Ba3AlGe3 (Imm2)
functional: ML-r2SCAN
550 nm reflectance: 40.6 %